BeGa₂Mg₂N₂O₈ (space group Pca2₁)
functional: ML-r²SCAN
ε0 − ε∞: 4.9

B₄GdO₁₂Y₃ (space group R32)
functional: ML-r²SCAN+U and HSE06
ε0 − ε∞: 8.9